According to ML-r2SCAN, Sr₂(PO₄)F [C2/c, No. 15] has a hole mass of 7.7 m₀.